Estimated by a model fitted to DFT

Within ML-predicted r2SCAN, Ta_Ga with a neighbouring V_Ga in the -1 charge state in GaN (wurtzite) is found to have a migration barrier of 2.64 eV.

The Ca_Mo-V_S pair in 2H-MoS2 was studied in estimated HSE06 (remark: shallow levels aren't counted), where its 0/-1 level, VBM-referenced equals 0.54 eV.

Within ML-estimated HSE06, the Sc_Zr-W_Zr complex in monoclinic ZrO2 is found to have a pair binding energy (Sc_Zr(-1) + W_Zr(+1) → Sc_Zr–W_Zr(0)) of 0.31 eV.

Within ML-estimated HSE06, the Ca_Ga-Ta_Ga pair in monoclinic Ga2O3 is found to have an energy lowering upon pairing, Ca_Ga(-1) + Ta_Ga(+2) → Ca_Ga–Ta_Ga(+1) of 1.03 eV.

Within ML-estimated HSE06, a complex of a B atom occupying a C site and W replacing a Si atom in 4H-SiC (space group P63mc) (remark: shallow levels aren't counted) is found to have a E(+1/0) − E_VBM of 1.97 eV.

Within surrogate HSE06, the Ni_i defect and the C interstitial side by side in silicon is found to have an energy gain upon C_i(+1) + Ni_i(0) → C_i–Ni_i(+1) of 0.73 eV.

Within ML-HSE06, As at a Ga site paired with a Cr interstitial in zinc-blende GaAs is found to have a E_B (neutral) of 0.91 eV.

Within ML-estimated r2SCAN, C hopping via vacancies in La2O3 (space group P-3m1) (hexagonal, on O's site, paired with a vacancy of O, charge -2) is found to have an activation energy for migration of 2.18 eV.

Within ML-HSE06, As on Hf's site next to Sn on Si's site in HfSiO4 (space group I41/amd) is found to have a neutral complex dissociation energy of 0.49 eV.

Calcium substituting for zinc next to a nickel atom at an interstitial site in zinc-blende ZnSe was studied in ML-predicted HSE06, where its binding energy for all-neutral constituents equals 0.15 eV.

Within surrogate HSE06, a single C atom replacing N as a nearest neighbour of a single Ni interstitial in h-BN (space group P63/mmc) (remark: shallow levels aren't counted) is found to have an energy of the 0/-1 transition above the valence band top of 4.06 eV.

An As atom occupying an O site next to Sn replacing a Hf atom in monoclinic HfO2 (space group P21/c) was studied in estimated HSE06, where its binding energy evaluated at the host's own trapped hole's level equals 0.06 eV.

Within estimated HSE06, substitutional Zn on the In site paired with one Li atom in place of a host In atom at nearest-neighbour distance in bixbyite In2O3 (remark: shallow levels aren't counted) is found to have an energy of the +2/+1 transition below the conduction band bottom of 2.58 eV.

The nearest-neighbour configuration of a single Al atom replacing Hf and the K-on-Zr substitution in Hf0.5Zr0.5O2 in hafnia's polar orthorhombic form, with Hf and Zr in alternate (001) planes was studied in ML-HSE06 (remark: shallow levels aren't counted), where its 0/-1 level relative to the VBM equals 1.3 eV.

Within surrogate HSE06, the first-neighbour pair formed by the V_O defect and a single Be atom replacing Sc in bixbyite Sc2O3 is found to have a charge-neutral pair binding energy of 4.01 eV.

S occupying one O site adjacent to P at a site normally held by Si in α-quartz SiO2 was studied in ML-HSE06 (remark: shallow levels aren't counted), where its position of the +2/+1 level above the VBM equals 0.02 eV.

Substitutional tin on the silicon sublattice beside boron substituting for silicon in beta-Si3N4 was studied in ML-HSE06, where its energy lowering upon pairing, B_Si(-1) + Sn_Si(-2) → B_Si–Sn_Si(-3) equals -0.59 eV.

Within ML-HSE06, the nearest-neighbour configuration of the Be_i defect and interstitial C in rock-salt MgO is found to have a defect-pair binding energy for Be_i(+2) + C_i(+3) → Be_i–C_i(+5) of -1.86 eV.

F replacing an O atom paired with Sc substituting for Al in θ-Al2O3 was studied in ML-estimated HSE06 (remark: shallow levels aren't counted), where its (+1/-1) level measured from the valence band maximum equals 5.7 eV.

Na at a site normally held by Ca next to one Zr atom in place of a host Ca atom in CaF2 (space group Fm-3m) was studied in ML-estimated HSE06 (remark: shallow levels aren't counted), where its transition level for 0/-1 relative to the VBM equals 8.13 eV.

Se_Te–V_Te pair, q = +2 in zinc-blende CdTe was studied in ML-r2SCAN, where its kinetic barrier to long-range diffusion equals 1.21 eV.

Within ML-estimated HSE06, substitutional sulfur on the oxygen sublattice next to a chromium atom at an interstitial site in wurtzite ZnO (space group P63mc) (remark: shallow levels aren't counted) is found to have a transition level for +1/0 relative to the VBM of 2.38 eV.

Within ML-estimated r2SCAN, Ti-site Fe with an adjacent Ti vacancy with charge -3 in rutile TiO2 is found to have a migration barrier of 1.91 eV.

Within ML-estimated r2SCAN, the +2 state of diffusing Sn interstitials in cuprite Cu2O is found to have a kinetic barrier to long-range diffusion of 0.76 eV.

Sn on Al's site next to Zr on Al's site in wurtzite AlN (space group P63mc) was studied in ML-HSE06, where its E_B (neutral) equals 1.44 eV.

A H atom at an interstitial site beside an extra, interstitial Ga atom in InGaZnO4 (space group P2/m) (an ordered alloy) was studied in estimated HSE06, where its binding energy of the neutral pair equals -0.01 eV.

Within ML-HSE06, carbon replacing an arsenic atom paired with an indium atom occupying an aluminum site in zinc-blende AlAs is found to have a binding energy (positive if they attract) (between neutral defects) of 0.12 eV.

Within ML-estimated HSE06, interstitial Li and substitutional Te on the C site side by side in diamond is found to have a binding energy (positive if they attract) (Te_C(0) + Li_i(0) → Te_C–Li_i(0)) of 2.65 eV.

K(B) diffusing via V(B) in the +1 charge state in BAs (space group F-43m) (zinc-blende) was studied in ML-estimated HSE06, where its migration barrier equals 3.64 eV.

Within ML-predicted HSE06, a complex of Be substituting for Si and Hf in place of one Si atom in zircon (ZrSiO4) is found to have a binding energy of the +2 complex of 0.68 eV.

The +1 state of interstitially diffusing Br in rutile GeO2 was studied in estimated r2SCAN, where its migration barrier equals 0.64 eV.

Within ML-estimated HSE06, a single Mo atom replacing W with the Be interstitial as its nearest neighbour in tungstenite (WS2) (space group P63/mmc) is found to have a binding energy with pair and constituents neutral of -0.04 eV.